Machine-learning estimates, not calculations

formula	method	remark	work of separation [J/m2]
indium(101)/orthorhombic perovskite-type sodium tantalate (120)	ML-r2SCAN+rVV10	this method failed a lab check: a work of adhesion's change between two substrates	0.45
I4/mmm Gd<sub>2</sub>BiO<sub>2</sub>(103)/Fm-3m titanium nitride (100)	ML-r2SCAN+rVV10	-	1.26
Pa-3 PtP2(100) on P-43m Cu3VSe4(100)	ML-r2SCAN+rVV10	-	0.97
Pnma cobalt monoboride (210)/P4/nmm zirconium silicon sulfide (001)	ML-r2SCAN+rVV10	-	1.13
F-43m gallium arsenide (110)/Cmc2<sub>1</sub> ZrGeTe<sub>4</sub>(010)	ML-r2SCAN+rVV10	-	0.34
P6/mmm NdGa<sub>2</sub>(0001)/Pnnm calcium bromide (100)	ML-r2SCAN+rVV10	this method failed a lab check: work of separation	0.7
RuAl(110) on Ga2O3(11−20) (corundum structure)	ML-r2SCAN+rVV10	this method failed a lab check: a work of adhesion's change between two substrates	2.46
R-3m SrSn<sub>2</sub>As<sub>2</sub>(0001)/Fd-3m bismuth ruthenate (111)	ML-r2SCAN+rVV10	-	1.01